Estimates, from a fitted model

# ML-estimated modulus of rigidity [GPa]; ML-estimated thermal conductivity [W/(m K)]; ML-estimated atomic volume [Å³/atom]; ML-estimated heat of formation [eV/atom]
VYSeS4 18.9 1.86 22.0 -1.28
AsO12SbTe7 20.8 1.48 17.00 -1.06
Ir0.83Co0.17S2 57 9.2 16.46 -0.50
cubic Zr0.95Hf0.05C0.94 (Fm-3m) 169 30.2 13.27 -1.07
Co3Ga2P3O12 54 3.47 11.11 -2.14
Si0.9Ni2Ge0.1O4 90 6.6 9.63 -2.04
Ti2S2Se2O5 21.8 1.90 15.95 -1.73
Mn2GeH2O5 34.9 3.09 10.83 -1.76